Estimates, from a fitted model

Each compound, then its ML-estimated volume per atom [Å³ per atom]
BaCaSeO: 24
trigonal KC2BrN2 (P-31c, no. 163): 23
MnGaW4O7: 12.0
CsGaBr4: 37
CaYbNbPdO7: 12.0
RbTiHO3: 13.9
NaCa3NbO6: 13.2
Sr3In2Cl2O5: 17.0